1. RbBaSnNbO6 (331) in F-43m: ML-r²SCAN+rVV10 surface formation energy 1.49 J m-2
2. Sr3Al4O9 (110) in P-1: ML-r2SCAN meta-GGA surface formation energy 1.13 J m-2
3. NiHfS2 (20-1) in P2_1/m: ML-r2SCAN meta-GGA surface formation energy 0.58 J m-2
4. Th2Mo2C3 in C2/m, (512) surface: ML-r2SCAN meta-GGA surface formation energy 1.83 J m-2